Estimates, from a fitted model

# ML-estimated C12 [GPa]; ML-estimated heat of formation [eV/atom]
cobalt bromide CoBr 24, -0.48
Yb$_2$GeAs$_2$O$_{10}$ 51, -2.47
MnFe2Se4 22, -0.48
strontium osmium sulfide Sr$_2$OsS$_4$ 51, -1.43
Nb$_{0.981}$B$_{1.85}$Ge$_{0.15}$ 130, -0.70
terbium aluminum iron germanide TbAl$_9$Fe$_4$Ge$_6$ 59, -0.31
La$_{0.01}$Tb$_{0.99}$ intermetallic 25, -0.06
Ta$_{0.99}$Re$_{0.01}$ intermetallic 160, -0.03